Rough figures, taken from calculations and perturbed at random.

As for the Li$_{Ga}$–Mn$_{Ga}$ pair in wurtzite GaN (P6$_{3}$mc, no. 186), the (0/+) defect level above the top of the valence band with approximate DFT (r2SCAN) comes out at -0.22 eV.
The approximate hybrid DFT (HSE06) data give the E$_{b}$ for neutral defects (positive means attraction) for the Ga$_{Zn}$–Sn$_{Ga}$ pair in InGaZnO$_{4}$ (P2/m, no. 10, an ordered alloy) as -0.31 eV.
The short answer is that the approximate hybrid DFT (HSE06) (0/+) defect level above the top of the valence band for the point defect N$_{i}$ in w-AlN is 1.76 eV.
The minimum energy found with respect to the nearest pair for charge +2 and defect–defect distance 4.14 Å for the F$_{O}$–Hf$_{Al}$ pair in rhombohedral perovskite LaAlO$_{3}$, according to approximate DFT (r2SCAN), is about -0.37 eV.
Modelling diffusion of interstitial nitrogen in zircon-type HfSiO$_{4}$ (charge state -3) with approximate DFT (r2SCAN), one finds that the migration energy (E$_{m}$) parallel to [0 1 0] is about 1.53 eV.
The minimum energy found with respect to the nearest pair for charge +1 and defect–defect distance 5.45 Å obtained with approximate DFT (r2SCAN) for the Al$_{Si}$–S$_{Si}$ pair in diamond cubic Si (Fd$\bar{3}$m, no. 227) is 1.07 eV.
Q: What is the approximate hybrid DFT (HSE06) 3D migration barrier for Cd migration by the vacancy mechanism in CaF2 (Fm-3m, fluorite-type, on Ca's site, paired with a vacancy of Ca, charge -2)? A: about 2.20 eV.
Q: What is the approximate hybrid DFT (HSE06) segregation energy from bulk GaAs for Li as an interstitial at the interface of GaAs on Ge(110) (1.46×10¹⁴ per cm²)? A: -0.14 eV.
Note that the approximate hybrid DFT (HSE06) E$_{b}$ for neutral defects (positive means attraction) for the Sn$_{Ge}$–Sn$_{Ge}$ pair in diamond-cubic Ge is -0.07 eV.
The table lists the approximate DFT (r2SCAN) E$_{b}$ for V$_{Ga}$ (q = -2) + V$_{O}$ (q = +2) ⇌ (V$_{Ga}$-V$_{O}$) (q = 0) (positive means attraction) for the V$_{Ga}$–V$_{O}$ pair in β-Ga$_{2}$O$_{3}$ (C2/m, no. 12) (remark: v_Ga–v_O can rearrange into a lower defect; the host may rearrange around v_Ga(-2); v_Ga can rearrange into a lower defect) as about 3.25 eV.
The value we adopt for the approximate r2SCAN+rVV10 with HSE06 band edges conduction band step from WSSe to PtTe$_{2}$ of 1L-PtTe$_{2}$/1L-WSSe is -0.29 eV.
For the C$_{N}$–V$_{N}$ pair in wurtzite AlN (P6$_{3}$mc, no. 186), the E$_{b}$ for C$_{N}$ (q = -1) + V$_{N}$ (q = 0) ⇌ (C$_{N}$-V$_{N}$) (q = -1) (positive means attraction) at the approximate DFT (r2SCAN) level of theory is about 0.20 eV.
Based on approximate DFT (r2SCAN), the (+/2+) defect level above the top of the valence band for the Al$_{Ga}$–Be$_{i}$ pair in wurtzite GaN (P6$_{3}$mc, no. 186) (remark: at or just beyond a band edge in HSE06) is estimated at about 1.9 eV.
